Machine-learning estimates, not calculations

Formula; Symmetry; System; Theory; Remark; Result
zircon (ZrSiO4); -; tellurium–tungsten defect pair (Te_O–W_Si); ML-estimated HSE06 hybrid DFT; -; Eb for EF = Ev + Eg/2 (energy released on pairing) 0.74 eV
zinc-blende GaAs; F-43m; Ag on Ga's site next to interstitial Cu; ML-estimated HSE06 hybrid DFT; -; Eb for neutral pair from neutral constituents (energy released on pairing) 1.75 eV
zinc-blende SiGe; F-43m; vanadium (V, which isn't a vacancy) on Si's site next to Zn on Si's site, an ordered alloy; ML-estimated HSE06 hybrid DFT; -; Eb for EF = Ev + Eg/2 (energy released on pairing) 0.34 eV
wurtzite GaN; P63mc; Li on Ga's site next to Na on Ga's site; ML-estimated HSE06 hybrid DFT; shallow levels aren't counted; transition level ε(2-/3-) measured from the VBM 1.69 eV
HfO2; Pca21; N migration by the vacancy mechanism, polar orthorhombic, on O's site, paired with a vacancy of O, charge -1; ML-predicted r2SCAN meta-GGA; -; migration barrier 2.75 eV
m-ZrO2; -; potassium–nitrogen defect pair (K_Zr–N_O); ML-estimated HSE06 hybrid DFT; shallow levels aren't counted; transition level ε(4+/3+) measured from the VBM 0.92 eV
La2O3; P-3m1; V_O-mediated C_O diffusion, hexagonal, 2- charge state; ML-r2SCAN meta-GGA; -; migration barrier 2.19 eV
theta-Al2O3; -; tantalum–carbon defect pair (Ta_Al–C_i); estimated HSE06 hybrid DFT; -; Eb for n-type limit, EF = Ec (energy released on pairing) 1.34 eV
2H-WS2; P63/mmc; silver–gallium defect pair (Ag_W–Ga_S); estimated HSE06 hybrid DFT; -; Eb for n-type limit, EF = Ec (energy released on pairing) -0.17 eV
zinc-blende ZnSe; F-43m; Sn on Zn's site next to interstitial Cr; ML-predicted HSE06 hybrid DFT; -; Eb for (Sn_Zn-Cr_i)^× from Sn_Zn^× + Cr_i^× (energy released on pairing) 0.53 eV
alpha-quartz SiO2; P3221; gallium–hydrogen defect pair (Ga_Si–H_i); estimated HSE06 hybrid DFT; shallow levels aren't counted; transition level ε(0/2-) measured from the VBM 6.44 eV
2H-WSe2; -; chlorine–magnesium defect pair (Cl_Se–Mg_W); surrogate HSE06 hybrid DFT; -; Eb for EF = Ev + Eg/2 (energy released on pairing) 1.72 eV
CuAu-I ordered InGaAs2; -; tantalum–chromium defect pair (Ta_Ga–Cr_i), alloy with ordered site occupancy; estimated HSE06 hybrid DFT; shallow levels aren't counted; transition level ε(2+/+) measured from the VBM 0.31 eV
wurtzite AlN; -; hafnium–lutetium defect pair (Hf_Al–Lu_Al); ML-HSE06 hybrid DFT; -; Eb for (Hf_Al-Lu_Al)^× from Hf_Al^× + Lu_Al^× (energy released on pairing) 0.43 eV
zinc-blende InP; F-43m; beryllium–lithium defect pair (Be_In–Li_In); estimated HSE06 hybrid DFT; -; Eb for (Be_In-Li_In)^× from Be_In′ + Li_In^× + h⁺ (energy released on pairing) 0.55 eV
bixbyite In2O3; -; aluminum–calcium defect pair (Al_In–Ca_In); ML-estimated HSE06 hybrid DFT; shallow levels aren't counted; acceptor ionization energy (0/-) 0.99 eV
ZnTe; F-43m; carbon–copper defect pair (C_i–Cu_i); ML-predicted HSE06 hybrid DFT; -; Eb for (C_i-Cu_i)^• from C_i^× + Cu_i^• (energy released on pairing) 0.56 eV
TiO2; I41/amd; manganese diffusing interstitially, anatase, 4+ charge state; ML-estimated HSE06 hybrid DFT; -; migration barrier 1.24 eV
wurtzite ZnO; -; barium–sodium defect pair (Ba_Zn–Na_Zn); ML-HSE06 hybrid DFT; -; Eb for (Ba_Zn-Na_Zn)^× from Ba_Zn^× + Na_Zn′ + h⁺ (energy released on pairing) 0.35 eV
InGaZnO4; P2/m; phosphorus–yttrium defect pair (P_Ga–Y_Zn), alloy with ordered site occupancy; estimated HSE06 hybrid DFT; shallow levels aren't counted; transition level ε(3+/+) measured from the VBM 2.53 eV
zinc-blende ZnS; F-43m; phosphorus–chlorine defect pair (P_S–Cl_i); ML-predicted HSE06 hybrid DFT; -; Eb for n-type limit, EF = Ec (energy released on pairing) -0.22 eV
C; Fd-3m; As on C's site next to Bi on C's site; ML-predicted HSE06 hybrid DFT; shallow levels aren't counted; transition level ε(2+/+) measured from the VBM 1.86 eV
c-Si; -; silver–arsenic defect pair (Ag_Si–As_Si); ML-predicted HSE06 hybrid DFT; -; Eb for (Ag_Si-As_Si)′ from Ag_Si′′ + As_Si^• (energy released on pairing) 1.35 eV
4H-SiC; P63mc; carbon–iron defect pair (C_Si–Fe_i); ML-estimated HSE06 hybrid DFT; shallow levels aren't counted; transition level ε(2+/+) measured from the VBM 0.94 eV